{"compound": "K2S2O8(001) slab", "space_group": "No. 2", "system": "from the bulk band edges", "method": "ML-r2SCAN", "IP [eV]": 7.17}
{"compound": "MoFe3O6", "space_group": "No. 206", "system": "at 300 K", "method": "ML-r2SCAN+U", "lattice thermal conductivity κl in the absence of isotopic disorder [W m-1 K-1]": 7.9}
{"compound": "ZrSc2N(10-10) slab", "space_group": "No. 194", "method": "ML-r2SCAN", "work function Φ [eV]": 3.39}
{"compound": "ordered Rb0.5K0.5Te", "space_group": "No. 26", "system": "at 300 K", "method": "ML-r2SCAN+rVV10", "lattice thermal conductivity κl in the absence of isotopic disorder [W m-1 K-1]": 0.60}
{"compound": "Co3Zn2SbO8", "space_group": "No. 212", "method": "ML-r2SCAN", "B0 [GPa]": 187}
{"compound": "TaGeAs", "space_group": "No. 62", "system": "V_Ge (q = 0), Ge-rich", "method": "ML-r2SCAN", "defect formation enthalpy ΔHf [eV]": 1.22}
{"compound": "CaSrSiO4", "space_group": "No. 62", "method": "ML-r2SCAN", "effective mass (holes) [mₑ]": 3.21}
{"compound": "fcc Pt", "system": "dilute limit of Sb doping", "method": "ML-r2SCAN", "dissolution energy from the elemental solute [eV]": -0.57}
{"compound": "BiGaS4", "space_group": "P21/c", "method": "ML-r2SCAN+rVV10", "predicted VBM–CBM gap [eV]": 1.19}
{"compound": "β-Al1.25In0.25Ga0.5O3/β-In0.25Ga1.75O3 on β-Al0.25Ga1.75O3(001)", "method": "an ML model of a dielectric-dependent hybrid + spin-orbit coupling", "remark": "this method failed a lab check", "conduction band lineup (second layer measured from the first layer) [eV]": -0.83}
{"compound": "In17NbKTe19", "space_group": "No. 8", "method": "ML-r2SCAN+rVV10", "effective mass (holes) [mₑ]": 3.9}
{"compound": "MgCaRa3Se4O", "space_group": "No. 5", "method": "ML-r2SCAN", "ion-clamped dielectric constant (r²SCAN)": 4.80}
{"compound": "Ca3MgSn3ZrO12", "space_group": "P41", "method": "ML-r2SCAN", "ΔHf [eV per atom]": -2.72}
{"compound": "Ga3MgON3(1-10) slab", "space_group": "No. 1", "method": "ML-r2SCAN+rVV10", "E_surf [J/m2]": 1.90}
{"compound": "Sm4Na5Si4O16F", "space_group": "No. 82", "method": "ML-r2SCAN", "effective mass (holes) [mₑ]": 11.1}
{"compound": "In6Sr2RaO12", "space_group": "No. 174", "method": "ML-r2SCAN", "shear modulus G [GPa]": 64}